Properties predicted by machine learning for real and hypothetical materials:

At the ML-r2SCAN+U and HSE06 level, NaNi2O4 in R-3m shows a static dielectric constant ε_0 of 8.8.
At the ML-r2SCAN level, Mg8Zn8Sn8Ge8AsN31 in P1 shows a static dielectric constant ε_0 of 10.6.
According to ML-r2SCAN, Al5Ga5P6Se6 in Pmm2 has a static dielectric constant ε_0 of 9.9.
At the ML-r2SCANh level, Ca2ZrNb2O6(BO3)2 in R-3 shows a static dielectric constant ε_0 of 16.3.